Estimates, from a fitted model

For each compound: ML-estimated fundamental band gap [electron-volts]; ML-estimated volume per atom V₀ [Å³/atom]; ML-estimated Debye temperature [kelvins]
As0.05Si0.95 (Fd-3m) is 1.05 20 570
MgTe2Br6 is 2.10 32 140
CuP is 1.14 15.1 350
SrZn2Sb1.9As0.1 is 0.21 27 220
BaSiSe2S is 3.23 28 200
AlRbI$_{4}$ is 4.27 45 100
EuInCuS3 is 1.99 22 240
H$_{0.95}$Zn$_{0.1}$Ge$_{1.9}$Ga$_{0.05}$N$_{3}$ is 3.65 11.4 550
NaC3SNH8F6 is 5.24 10.3 260
KCu2BiSe0.3S2.7 is 1.18 22 220
Rb$_{3}$SbSe$_{4}$ is 2.13 36 130
P$_{0.6}$As$_{0.4}$Cl$_{3}$ is 3.56 28 150
Al$_{2}$BaGeSe$_{6}$ is 2.54 27 220
IrCrNbO$_{6}$ is 1.25 10.8 520
CuIn$_{0.72}$Ga$_{0.28}$Te$_{2}$ is 1.08 29 200
BaGeLi2Te4 is 1.20 31 170
In$_{5}$CdYSe$_{4}$S$_{6}$ is 1.83 25 220
Rb$_{2}$SeI$_{6}$ is 1.27 41 110
Pt$_{3}$Rb$_{2}$OF$_{12}$ is 2.51 15.4 200
Ga$_{4}$Sr$_{4}$GeSe$_{12}$ is 2.43 27 220
Al$_{1.97}$Ga$_{0.03}$O$_{3}$ is 8.60 8.6 1000
In$_{0.53}$Ga$_{0.37}$Al$_{0.025}$B$_{0.075}$As (F$\bar{4}$3m) is 0.83 24 280
Rb3Te is 1.75 58 100
Sc$_{2}$SbAsSe$_{6}$ is 1.01 25 210